Surrogate-model predictions

NaBr(100) grown on YCuO2(11-22) was studied in ML-r²SCAN+rVV10, where its work of separation equals 0.56 J/m². Within ML-r²SCAN+rVV10, fcc Co(100) grown on TiS3(10-1) (remark: this method failed a lab check: work of separation) is found to have a work of separation of 2.38 J/m². Within ML-r²SCAN+rVV10, InNbO4(11-1) grown on YN(100) is found to have a work of separation of 1.46 J/m². ScPdSb(110) grown on ScNiSb(110) was studied in ML-r²SCAN+rVV10, where its work of separation equals 3.25 J/m². TaRu(101) grown on Pd4S(100) was studied in ML-r²SCAN+rVV10, where its work of separation equals 4.61 J/m². Ti2GaN(0001) grown on Cs(111) was studied in ML-r²SCAN+rVV10, where its work of separation equals 0.9 J/m². Within ML-r²SCAN+rVV10, V3B2(201) grown on CaO(100) (remark: this method failed a lab check: work of separation) is found to have a work of separation of 1.23 J/m². Within ML-r²SCAN+rVV10, Ti3Al(0001) grown on TmAu(111) is found to have a work of separation of 2.88 J/m². Within ML-r²SCAN+rVV10, Fm-3m PbSe(100) on Cmce P(010) is found to have a work of separation of 0.4 J/m². Au(100) grown on Cu3Au(100) was studied in ML-r²SCAN+rVV10, where its work of separation equals 3.25 J/m². CaF2(110) grown on RbI(110) was studied in ML-r²SCAN+rVV10, where its work of separation equals 0.31 J/m². PtAl(100) grown on HfSiS(001) was studied in ML-r²SCAN+rVV10, where its work of separation equals 1.16 J/m².